Estimates for ideal, clean interfaces

## Fm-3m InTe(111) on Cmcm BaPd(111)
surrogate r²SCAN+rVV10 results
work of separation: 1.29 J/m²

## Fd-3m YPt2(110) on Pm-3m HfRu(110)
surrogate r²SCAN+rVV10 results
work of separation: 3.92 J/m²

## fcc Au (100) deposited on tetragonal Ti5Si4 (001)
surrogate r²SCAN+rVV10 results
work of separation: 3.51 J/m²

## tetragonal Sn (100) deposited on ZrSi2-type HfGe2 (010)
surrogate r²SCAN+rVV10 results
work of separation: 1.67 J/m²

## hcp Lu (0001) deposited on fcc Au (111)
surrogate r²SCAN+rVV10 results
work of separation: 3.99 J/m²

## bcc Ra (110) deposited on rock-salt ThSe (100)
surrogate r²SCAN+rVV10 results
work of separation: 0.63 J/m²

## C-terminated tungsten carbide-structured WC (0001) with a Tl (0001) overlayer
surrogate r²SCAN+rVV10 results
remark: this method has passed no lab check, and failed one on pairs that react
work of separation: 2.02 J/m²

## cubic PbTiO3 (100) deposited on hexagonal CuAlO2 (10-10)
surrogate r²SCAN+rVV10 results
work of separation: 1.07 J/m²